{"compound": "Ti6Si2O", "space_group": "P-62m", "method": "ML-DFT-r2SCAN", "remark": "without LO-TO splitting", "highest Γ-point phonon frequency [cm-1]": 526}
{"compound": "Co3OF5", "space_group": "P-1", "method": "ML-r2SCAN+U", "remark": "without LO-TO splitting", "highest Γ-point phonon frequency [cm-1]": 624}
{"compound": "orthorhombic Ag₂V₂O₇", "space_group": "Pmmn, No. 59", "method": "ML-PBEsol+U", "remark": "without LO-TO splitting", "highest Γ-point phonon frequency [cm-1]": 931}
{"compound": "rhombohedral Be₃Cd₂Si₂O₉", "space_group": "R3̄, No. 148", "method": "ML-DFT-r2SCAN", "remark": "without LO-TO splitting", "highest Γ-point phonon frequency [cm-1]": 1060}
{"compound": "ScCuHf2N4", "space_group": "Cmcm", "method": "ML-DFT-r2SCAN", "remark": "without LO-TO splitting", "highest Γ-point phonon frequency [cm-1]": 733}
{"compound": "orthorhombic HgZnSe₂", "space_group": "Pna2₁, No. 33", "method": "ML-r2SCAN+rVV10", "remark": "without LO-TO splitting", "highest Γ-point phonon frequency [cm-1]": 221}
{"compound": "CsLi3Si4O10", "space_group": "P3m1", "method": "ML-DFT-r2SCAN", "remark": "without LO-TO splitting", "highest Γ-point phonon frequency [cm-1]": 1165}
{"compound": "rhombohedral Zn₃Te₃Se₈O₄", "space_group": "R32, No. 155", "method": "ML-DFT-r2SCAN", "remark": "without LO-TO splitting", "highest Γ-point phonon frequency [cm-1]": 722}
{"compound": "KS3Cl9", "space_group": "P-31m", "method": "ML-r2SCAN+U", "remark": "without LO-TO splitting", "highest Γ-point phonon frequency [cm-1]": 466}
{"compound": "trigonal Nb₆Ni₆As₅", "space_group": "P3m1, No. 156", "method": "ML-DFT-r2SCAN", "remark": "without LO-TO splitting", "highest Γ-point phonon frequency [cm-1]": 303}
{"compound": "hexagonal BaAl₁₂O₁₉", "space_group": "P6₃mc, No. 186", "method": "ML-DFT-r2SCAN", "remark": "without LO-TO splitting", "highest Γ-point phonon frequency [cm-1]": 917}
{"compound": "K2Sb4O11", "space_group": "C2/m", "method": "ML-r2SCAN0", "remark": "without LO-TO splitting", "highest Γ-point phonon frequency [cm-1]": 885}
{"compound": "triclinic ytterbium borate (YbBO₃)", "space_group": "P1, No. 1", "method": "ML-PBEsol+U", "remark": "without LO-TO splitting", "highest Γ-point phonon frequency [cm-1]": 1346}
{"compound": "CaCr3O8", "space_group": "Cm", "method": "ML-PBEsol+U", "remark": "without LO-TO splitting", "highest Γ-point phonon frequency [cm-1]": 974}
{"compound": "AuSn5S8", "space_group": "F-43m", "method": "ML-DFT-r2SCAN", "remark": "without LO-TO splitting", "highest Γ-point phonon frequency [cm-1]": 311}
{"compound": "monoclinic BeSnAsP", "space_group": "Cc, No. 9", "method": "ML-DFT-r2SCAN", "remark": "without LO-TO splitting", "highest Γ-point phonon frequency [cm-1]": 566}